Machine-learning estimates, not calculations

R-3m AgInO2(01-12) on P42/mnm FeF2(110)
functional: ML-estimated r2SCAN+rVV10
work of separation: 1.4 J/m²

cubic ZrW2(100)/cubic AlP(110) interface
functional: ML-estimated r2SCAN+rVV10
remark: this method failed a lab check: work of separation
work of separation: 2.9 J/m²

hexagonal Ta3AlC2(0001)/cubic ThGe(100) interface
functional: ML-estimated r2SCAN+rVV10
work of separation: 3.2 J/m²

P63/mmc Ru2B3(10-12) on P63/mmc RhTe(10-11)
functional: ML-estimated r2SCAN+rVV10
work of separation: 3.3 J/m²

I4/mcm Ta5Si3(211) on P63/mmc Hf(0001)
functional: ML-estimated r2SCAN+rVV10
work of separation: 4.1 J/m²

cubic LaSe(100)/orthorhombic Ba3P4(100) interface
functional: ML-estimated r2SCAN+rVV10
remark: this method failed a lab check: work of separation
work of separation: 0.8 J/m²

Pm-3m TiIr3(100) on Im-3m W(111)
functional: ML-estimated r2SCAN+rVV10
work of separation: 5.6 J/m²

tetragonal CuAu(001)/cubic NiMnSb(110) interface
functional: ML-estimated r2SCAN+rVV10
work of separation: 2.7 J/m²

orthorhombic YF3(101)/tetragonal CsN3(100) interface
functional: ML-estimated r2SCAN+rVV10
work of separation: 0.6 J/m²

tetragonal MnO2(101)/TiO2(101) [P4_2/mnm] interface
functional: ML-estimated r2SCAN+rVV10
work of separation: 3.1 J/m²

InSe(0001) [P-6m2]/tetragonal YVO4(100) interface
functional: ML-estimated r2SCAN+rVV10
work of separation: 0.3 J/m²

orthorhombic SrNbO3(010)/cubic GaAs(100) interface
functional: ML-estimated r2SCAN+rVV10
remark: this method failed a lab check: work of separation
work of separation: 1.5 J/m²

HfO2(210) [Pca2_1]/monoclinic ZrS3(001) interface
functional: ML-estimated r2SCAN+rVV10
work of separation: 0.4 J/m²

cubic PtIn2(110)/tetragonal FePd(101) interface
functional: ML-estimated r2SCAN+rVV10
work of separation: 2.6 J/m²

Fm-3m Cu(111) on R-3m RbLaS2(0001)
functional: ML-estimated r2SCAN+rVV10
remark: this method failed a lab check: work of separation
work of separation: 0.3 J/m²

hexagonal Si3N4(10-10)/orthorhombic BiNbO4(010) interface
functional: ML-estimated r2SCAN+rVV10
work of separation: 2.2 J/m²

Sc(0001) on SiO2(110) (rutile structure)
functional: ML-estimated r2SCAN+rVV10
remark: this method failed a lab check: a work of adhesion's change between two substrates
work of separation: 2.6 J/m²

orthorhombic CrB(111)/rhombohedral PtCoO2(01-12) interface
functional: ML-estimated r2SCAN+rVV10
work of separation: 2.9 J/m²

rhombohedral Sb2Te2Se(0001)/hexagonal GaS(0001) interface
functional: ML-estimated r2SCAN+rVV10
work of separation: 0.2 J/m²

orthorhombic NiB(010)/cubic PrB6(111) interface
functional: ML-estimated r2SCAN+rVV10
work of separation: 2 J/m²

Pnma SrRuO3(010) on I41/amd YSi2(001)
functional: ML-estimated r2SCAN+rVV10
work of separation: 3.2 J/m²

orthorhombic Ta5B6(010)/cubic GeTe(100) interface
functional: ML-estimated r2SCAN+rVV10
remark: this method failed a lab check: work of separation
work of separation: 1.7 J/m²

P63/mmc AuSn(10-11) on I-42m V3S(110)
functional: ML-estimated r2SCAN+rVV10
work of separation: 2.3 J/m²

orthorhombic V2C(111)/cubic InAs(110) interface
functional: ML-estimated r2SCAN+rVV10
remark: this method failed a lab check: work of separation
work of separation: 2.5 J/m²

cubic Nb3Te(111)/hexagonal ZnS(0001)A [4H polytype] interface
functional: ML-estimated r2SCAN+rVV10
remark: this method failed a lab check: work of separation
work of separation: 2.5 J/m²

cubic SrTiO3(100)/cubic BeTe(110) interface
functional: ML-estimated r2SCAN+rVV10
work of separation: 0.5 J/m²

trigonal Se(10-10)/trigonal BeF2(10-11) interface
functional: ML-estimated r2SCAN+rVV10
work of separation: 0.3 J/m²

tetragonal Zr5Te4(110)/W(111) [Im-3m] interface
functional: ML-estimated r2SCAN+rVV10
work of separation: 2.1 J/m²

cubic ZnGa2O4(110)/cubic ZnCr2O4(110) interface
functional: ML-estimated r2SCAN+rVV10
work of separation: 4.4 J/m²

tetragonal Sn(100)/tetragonal Ta2Ni(110) interface
functional: ML-estimated r2SCAN+rVV10
work of separation: 3.3 J/m²

orthorhombic CrB(111)/tetragonal Pt2Si(101) interface
functional: ML-estimated r2SCAN+rVV10
work of separation: 2.9 J/m²

orthorhombic SrSn(010)/orthorhombic La3TaO7(110) interface
functional: ML-estimated r2SCAN+rVV10
remark: this method failed a lab check: work of separation
work of separation: 1 J/m²